Rough figures, taken from calculations and perturbed at random

Q: What does approximate r2SCAN give for the -1 state of F atom at an interstitial site in monoclinic ZrO2 (remark: The lowest form's or the saddle's largest moves, in the smaller cell and then in HSE06, add up to over 0.8 Å, so HSE06's value is less sure)?
A: The kinetic barrier to long-range diffusion (within the (1 0 0) plane) is 1.4 eV.